Approximate values from a learned model for known or invented materials (not first-principles results)

Calculations on two-layer TaMn2Te3 with ML-r2SCAN+rVV10 (remark: this method failed a lab check) yield an ideal work of separation of 0.33 J m-2. Calculations on a-Si23.8Y15.3Al3.4O20.7N36.7 with ML-r2SCAN+rVV10 (remark: a learned potential made the glass) yield a per-atom formation energy of -2.1 eV/atom. With ML-r²SCAN, we obtain for the (131) surface of Cu2AgGa8 (space group C2/m) a H adsorption energy (r2SCAN) of 0.1 eV. Calculations on K and H on each other's sites in KNH2 (space group P21/m) (charge: 0) with ML-r²SCAN yield a formation energy of a close antisite pair of 2.5 eV. Calculations on ilmenite-structured MgTiO3 (10−14) with an AgMg (110) overlayer with ML-r2SCAN+rVV10 (remark: this method failed a lab check) yield a work of separation W_sep of 1.1 J m-2. Calculations on MnPd6Cu (space group P-31m) with ML-HSE06 yield a predicted Eg of 0.0 eV. Calculations on Pd2MoF (space group #139) with ML-r²SCAN yield an ωp of 4.3 eV. With ML-r²SCAN, we obtain for Na3TaSe3S (space group R-3) an effective mass (holes) of 2.7 mₑ. With ML-r²SCAN, we obtain for Ti5ZrC6 (space group #115) an electron-phonon resistivity at 300 K of 15 μΩ·cm. With ML-r²SCAN, we obtain for a neutral Te vacancy in Ce5Ti3Te8 (space group R-3m) (Te-rich) a defect formation enthalpy ΔHf of 4.0 eV. Calculations on Al2Zr5B8(0001) surface (space group #164) with ML-r²SCAN yield a work function of 4.4 eV. Calculations on cubic BaF2 (110) grown on tetragonal MgSb2O6 (100) with ML-r2SCAN+rVV10 with HSE06 band edges yield a valence band offset Ev(BaF2) − Ev(MgSb2O6) of -1.2 eV.